Estimates, from a fitted model

For each compound: ML-estimated heat of formation [eV/atom]; ML-estimated bulk modulus B [GPa]; ML-estimated atomic volume [Å³]
Y1.83Nb2.17O6.91: -3.32, 169, 12.50
F4 Rh1: -1.55, 25.2, 12.77
Sb3 Tm1: -0.58, 57, 26.7
LuOF: -4.18, 147, 12.65
PbSb2S4 (space group Pnma): -0.34, 30.1, 24.7
Fe3 O6 Tl1 (space group P-1): -1.47, 159, 11.81
O12 Sb4 Ti3: -2.33, 51, 13.83
Ge2 V1: -0.17, 135, 14.89